Estimated by a model fitted to DFT

Formula	Space group	Case	Method	Result
wurtzite gallium(III) nitride	-	As_Ga-V_Ga pair	ML-estimated HSE06	complex binding energy (> 0 is attractive) for (As_Ga-V_Ga)• formed from As_Ga•• + V_Ga′ 1.76 eV
beta-silicon nitride	P63/m	H_i-Na_i pair	ML-predicted HSE06	complex binding energy (> 0 is attractive) for (H_i-Na_i)× formed from H_i′ + Na_i• 1.26 eV
silicon-I	-	Mn_i-Na_i pair	surrogate HSE06	complex binding energy (> 0 is attractive) for neutral pair from neutral constituents 0.35 eV
ceria (CeO2)	Fm-3m	Sc on Ce's site next to Si on Ce's site	ML-HSE06	complex binding energy (> 0 is attractive) for neutral pair from neutral constituents 0.55 eV
zincblende cadmium telluride	F-43m	Mg_Cd-Se_Te pair	surrogate HSE06	complex binding energy (> 0 is attractive) for p-type limit, EF = Ev 0.17 eV
calcium fluoride	Fm-3m	Sc_Ca-Y_Ca pair	surrogate HSE06	complex binding energy (> 0 is attractive) for n-type limit, EF = Ec -0.08 eV
zincblende GeSi	-	Ba_Ge-Zn_Si pair, alloy with ordered site occupancy	ML-HSE06	complex binding energy (> 0 is attractive) for neutral pair from neutral constituents 1.91 eV
beta-Ga2O3	C2/m	Ga on O's site next to Ge on Ga's site	ML-predicted HSE06	complex binding energy (> 0 is attractive) for neutral pair from neutral constituents 2.12 eV
alpha-aluminium oxide	-	B_Al-Fe_i pair	surrogate HSE06	complex binding energy (> 0 is attractive) for (B_Al-Fe_i)•• formed from B_Al× + Fe_i•• 1.29 eV
monoclinic zirconium oxide	-	Co_i-F_i pair	estimated HSE06	complex binding energy (> 0 is attractive) for Fermi level at the host's own trapped hole's level -0.06 eV
zirconium orthosilicate	I41/amd	Ga_Si-Nb_Zr pair	ML-predicted HSE06	complex binding energy (> 0 is attractive) for (Ga_Si-Nb_Zr)× formed from Ga_Si′ + Nb_Zr• 0.55 eV
4H-SiC	P63mc	B on C's site next to Cl on Si's site	ML-predicted HSE06	complex binding energy (> 0 is attractive) for (B_C-Cl_Si)• formed from B_C′ + Cl_Si•• 2.44 eV
monoclinic hafnium dioxide	P21/c	As_Hf-F_O pair	surrogate HSE06	complex binding energy (> 0 is attractive) for (As_Hf-F_O)′′ formed from As_Hf′′′ + F_O• 1.2 eV
2H-molybdenum(IV) sulfide	P63/mmc	Ge_Mo-K_i pair	ML-predicted HSE06	complex binding energy (> 0 is attractive) for (Ge_Mo-K_i)× formed from Ge_Mo′ + K_i• 0.58 eV
wurtzite AlN	P63mc	interstitial H next to interstitial O	ML-HSE06	complex binding energy (> 0 is attractive) for (H_i-O_i)′ formed from H_i• + O_i′′ 2.41 eV
rutile SnO2	P42/mnm	Nb on Sn's site next to interstitial Ni	surrogate HSE06	complex binding energy (> 0 is attractive) for p-type limit, EF = Ev -0.74 eV